{"formula": "(NH4)2S2O5", "sg": "#62", "xc": "ML-DFT-r2SCAN", "effective mass of holes [mₑ]": 12.8}
{"formula": "Ti5RbIn2Bi2As2", "sg": "#12", "case": "(1 3 1) surface", "xc": "ML-r2SCAN+rVV10", "surface energy γ [J/m2]": 0.74}
{"formula": "AgScO2", "sg": "R-3m", "xc": "ML-r2SCANh", "remark": "without LO-TO splitting", "highest Γ-point phonon frequency [cm⁻¹]": 648}
{"formula": "InGa3Te4", "sg": "#14", "case": "Ga interstitial", "xc": "ML-r2SCAN+rVV10 with HSE06 band edges", "remark": "further charges may be stable", "(1+/0) donor level above the valence band [eV]": 1.24}
{"formula": "Lu2O3(110) [Ia-3] with a Ti3Se4(10-10) [P6_3/m] overlayer", "xc": "ML-r2SCAN+rVV10 with HSE06 band edges", "remark": "this method failed a lab check", "E_c − E_F at the interface [eV]": 1.44}
{"formula": "SnMoO5", "sg": "#9", "case": "Sn vacancy hopping, ion charge: 3, path: the easiest", "xc": "ML-r2SCAN on a learned potential's paths", "diffusion energy barrier [eV]": 2.00}
{"formula": "Sr2Mg5Te4PdRh3", "sg": "#38", "case": "(0 1 0) surface", "xc": "ML-DFT-r2SCAN", "E_vac − E_F [eV]": 3.43}
{"formula": "Y2In2Ga", "sg": "C2/m", "xc": "ML-DFT-r2SCAN", "bulk modulus [GPa]": 66}
{"formula": "LaTaO4(100) [P2_1/c]/Ag2GeS3(110) [Cmc2_1] heterointerface", "xc": "ML-r2SCAN+rVV10 with HSE06 band edges", "VBO (LaTaO4 − Ag2GeS3) [eV]": -2.25}
{"formula": "ZrSiO4(110) [I4_1/amd] with a Co2Si(101) [Pnma] overlayer", "xc": "ML-r2SCAN+rVV10 with HSE06 band edges", "remark": "this method failed a lab check", "E_c − E_F at the interface [eV]": 1.89}
{"formula": "a-HfO2 with a Sb3Ta overlayer, with 7 interfacial O atoms per nm²", "xc": "ML-DFT-r2SCAN", "remark": "a learned potential made the glass; this method failed a lab check", "effective workfunction Φ_eff [eV]": 4.83}
{"formula": "Ga4Y3MgN8", "sg": "#166", "xc": "ML-DFT-r2SCAN", "formation energy [eV atom⁻¹]": -0.85}
{"formula": "Ag16Mg7ZnSi8O32", "sg": "I-4", "xc": "ML-G0W0 with spin-orbit coupling", "predicted band gap E_g [eV]": 2.63}
{"formula": "C6H6AgBF4N4", "sg": "Pc", "xc": "ML-r2SCAN+rVV10", "CBM effective mass [mₑ]": 3.7}
{"formula": "C16H8Cl2Br2O2Se2", "sg": "P-1", "xc": "ML-r2SCAN+rVV10", "effective mass of holes [mₑ]": 4.4}
{"formula": "NbSr2OsN4", "sg": "P21/m", "xc": "ML-DFT-HSE06", "predicted band gap E_g [eV]": 0.10}
{"formula": "CaNi5Zn7", "sg": "Pbam", "xc": "ML-DFT-r2SCAN", "shear modulus G [GPa]": 51}
{"formula": "Ta2VB2", "sg": "P4/mbm", "case": "(210) surface", "xc": "ML-DFT-r2SCAN", "E_vac − E_F [eV]": 4.43}
{"formula": "NaEuP3O9", "sg": "P-1", "case": "Na vacancy", "xc": "ML-r2SCAN with HSE06 band edges", "remark": "further charges may be stable", "(0/1−) acceptor level above the valence band [eV]": 1.23}
{"formula": "RhRu2Y2", "sg": "#70", "xc": "ML-DFT-PBEsol", "electrical resistivity at 300 K [μΩ-cm]": 57}
{"formula": "Li3Fe2C", "sg": "#213", "case": "(1 1 0) surface", "xc": "ML-r2SCAN+rVV10", "E_vac − E_F [eV]": 2.83}
{"formula": "Mn3Co20H6", "sg": "#225", "xc": "ML-r2SCAN, quasi-harmonic to first order", "average linear CTE at 300 K (r2SCAN) [ppm/°C]": 13.2}
{"formula": "amorphous In10S90", "xc": "ML-r2SCAN+rVV10", "remark": "a learned potential made the glass", "Young modulus [GPa]": 13.9}
{"formula": "BaH2", "sg": "P42/mnm", "xc": "ML-DFT-HSE06", "predicted band gap E_g [eV]": 3.24}
{"formula": "ZnSrLaMnSiHF4", "sg": "#160", "xc": "ML-DFT-HSE06", "predicted band gap E_g [eV]": 1.11}
{"formula": "stack of two MnS2 monolayers", "xc": "ML-r2SCAN+rVV10", "remark": "this method failed a lab check", "W_sep [J/m2]": 0.301}
{"formula": "a-MgSnO3/4H-SiC insulator-semiconductor interface", "xc": "ML-r2SCAN with hybrid band edges", "remark": "a learned potential made the glass; this method failed a lab check", "electron injection barrier [eV]": -1.40}
{"formula": "GaAs/AlGaAs (Al fraction 0.625) interface, (110) orientation, at the in-plane lattice constant of Ge", "xc": "ML-HSE06+SOC", "remark": "this method failed a lab check", "CBO (Al0.625Ga0.375As − GaAs) [eV]": 0.29}
{"formula": "GePb2O6", "sg": "#9", "case": "300 K", "xc": "ML-DFT-r2SCAN", "k_L (no isotope scattering) [W m-1 K-1]": 3.14}
{"formula": "Sr2Ni2Ge", "sg": "#127", "xc": "ML-DFT-r2SCAN", "electrical resistivity at 300 K [μΩ-cm]": 52}
{"formula": "caesium azide", "sg": "#140", "xc": "ML-r2SCANh", "static ε_r": 6.03}
{"formula": "Cs2TlInSb2", "sg": "#13", "xc": "ML-r2SCAN+rVV10", "formation energy [eV atom⁻¹]": -0.46}